Crystal & Symmetry & Case & Theory & Remark & Result \\
\hline
TlCaSeBr & R3m & - & ML-r2SCAN+rVV10 & - & formation energy -1.62 eV/atom \\
C$_3$H$_3$Au$_2$In$_2$N$_3$ & P6$_3$mc & - & ML-r2SCAN+rVV10 & - & electron effective mass 0.41 m_e \\
KLiTeCl$_6$ & P312 & - & ML-r2SCAN+rVV10 & - & electron effective mass 2.03 m_e \\
ErMoO4Cl & C2/m & At on Cl's site, in the growth that favours it most & ML-r2SCAN with HSE06 band edges & further charges may be stable & formation energy with Fermi level in mid gap 1.63 eV \\